Output of a DFT surrogate for known or invented materials (not first-principles results):

When Ru/Nb site exchange in Nb2 Ru1 Ta3 [C2/m] (charge: 0) is calculated with ML-DFT (r2SCAN), the antisite pair formation energy (nearby sites) is 0.06 eV.